crystal	symmetry	system	method	E_f [eV]
KSn2I5	Cmmm	neutral I vacancy, I-rich	ML-r2SCAN+rVV10	1.94
Co₅Pd₁₀In₄Sb	R3̄m, #166	neutral vacancy on the indium sublattice (VIn), at the In-rich extreme	ML-r2SCAN	2.06
Rb₂Zn₂OS₂	C2/m, #12	neutral vacancy on the oxygen sublattice (VO), at the O-rich extreme	ML-r2SCAN	4.16
Sc₄Np₁₄O₂₃	Cmmm, #65	neutral vacancy on the oxygen sublattice (VO), at the O-rich extreme	ML-r2SCAN	6.33
EuZr₃C₂N₂	R3̄m, #166	neutral vacancy on the carbon sublattice (VC), at the C-rich extreme	ML-r2SCAN	0.89
SrScSi₄N₇	P6₃mc, #186	neutral vacancy on the scandium sublattice (VSc), at the Sc-rich extreme	ML-r2SCAN	12.32
Cr₆PtAu₂O₁₈	Pmm2, #25	neutral vacancy on the oxygen sublattice (VO), at the O-rich extreme	ML-r2SCAN	1.38
RhAsS	P2₁3, #198	neutral vacancy on the sulfur sublattice (VS), at the S-rich extreme	ML-r2SCAN	3.73
ZrCo₂Si₂	I4/mmm, #139	neutral vacancy on the silicon sublattice (VSi), at the Si-rich extreme	ML-r2SCAN	3.73
ZrCu₄Ni	F4̄3m, #216	neutral vacancy on the copper sublattice (VCu), at the Cu-rich extreme	ML-r2SCAN	1.14
Th₂Zr₃Fe₆Co₄O₂₀	Imma, #74	neutral vacancy on the oxygen sublattice (VO), at the O-rich extreme	ML-r2SCAN+U	4.95
Ga₃AsSe₃	R3m, #160	neutral vacancy on the selenium sublattice (VSe), at the Se-rich extreme	ML-r2SCANh	2.40
Nd₂(SeO₃)₂(SeO₄)	C2/c, #15	neutral vacancy on the selenium sublattice (VSe), at the Se-rich extreme	ML-r2SCAN	4.91
Y₆AlTe₅	C2/m, #12	neutral vacancy on the tellurium sublattice (VTe), at the Te-rich extreme	ML-r2SCAN	4.10
SrNiN₃	C2/m, #12	neutral vacancy on the nitrogen sublattice (VN), at the N-rich extreme	ML-r2SCAN	0.86
Pd₂HfSi	P6₃/mmc, #194	neutral vacancy on the hafnium sublattice (VHf), at the Hf-rich extreme	ML-r2SCAN	3.30
Mg₂Nb₅AlC₂	P4/mbm, #127	neutral vacancy on the aluminum sublattice (VAl), at the Al-rich extreme	ML-r2SCAN	3.25
AgHgInTe₃	Cm, #8	neutral vacancy on the silver sublattice (VAg), at the Ag-rich extreme	ML-r2SCAN	0.36
GaZr4N2S	P-6m2	neutral N vacancy, N-rich	ML-r2SCAN	3.95
Rb₆Bi₂O	R3̄, #148	neutral vacancy on the oxygen sublattice (VO), at the O-rich extreme	ML-r2SCAN	3.97
La₂YCu₃O₉	P1, #1	neutral vacancy on the lanthanum sublattice (VLa), at the La-rich extreme	ML-r2SCAN	12.45
Mg₂HgSrS₄	I4̄2m, #121	neutral vacancy on the strontium sublattice (VSr), at the Sr-rich extreme	ML-r2SCAN	7.22
Ho₄CdS₂	Cmcm, #63	neutral vacancy on the sulfur sublattice (VS), at the S-rich extreme	ML-r2SCAN	5.06
CaFe₂Cu₂O₆	I4/mmm, #139	neutral vacancy on the copper sublattice (VCu), at the Cu-rich extreme	ML-r2SCAN	1.81